Formula  Method  Remark  Hole barrier [eV]
R-3m Bi(0001) on P63/mmc InGaO3(0001)  ML-r2SCAN+rVV10 with HSE06 band edges  this method failed a lab check  3.47
tetragonal Mn<sub>2</sub>Au(110)/orthorhombic BeSiN<sub>2</sub>(100) stack  ML-r2SCAN+rVV10 with HSE06 band edges  this method failed a lab check  2.94
P21/m HfTe3(001) on Pm-3m RbCaF3(100)  ML-r2SCAN+rVV10 with HSE06 band edges  this method failed a lab check  3.35
I4/mmm Pt2Si(101) on R-3m Ge4As2Te7(0001)  ML-r2SCAN+rVV10 with HSE06 band edges  this method failed a lab check  0.02
AuCu3-type TmIn<sub>3</sub>(111)/monoclinic Li<sub>3</sub>TaO<sub>4</sub>(001) stack  ML-r2SCAN+rVV10 with HSE06 band edges  this method failed a lab check; 4f levels left out  4.73
Pm-3m MgAu(110) on P21/m HfS3(001)  ML-r2SCAN+rVV10 with HSE06 band edges  this method failed a lab check  1.70
tetragonal ZrS(001)/orthorhombic GeSe(100) stack  ML-r2SCAN+rVV10 with HSE06 band edges  this method failed a lab check  1.05
fcc Ag(100)/hexagonal CuScO<sub>2</sub>(11-20) stack  ML-r2SCAN+rVV10 with HSE06 band edges  this method failed a lab check  1.64
cubic TiRu(110)/tetragonal BaSrTi<sub>2</sub>O<sub>6</sub>(100) [perovskite (110)] stack  ML-r2SCAN+rVV10 with HSE06 band edges  this method failed a lab check  3.24
cubic Fe(111)/cubic RbBr(100) stack  ML-r2SCAN+rVV10 with HSE06 band edges  this method failed a lab check  4.19
δ-NbN(100)/triclinic HfZrO<sub>4</sub>(110) [baddeleyite (110)] stack  ML-r2SCAN+rVV10 with HSE06 band edges  this method failed a lab check  4.23
trigonal ZrTe<sub>2</sub>(0001)/cubic PbSe(100) stack  ML-r2SCAN+rVV10 with HSE06 band edges  this method failed a lab check  -0.17